These calculated values have been blurred a little, so none is exact

InGaZnO4, interstitially diffusing B [+3], ordered crystalline by approximate HSE06 => migration barrier (along [0 1 0]) 1.01 eV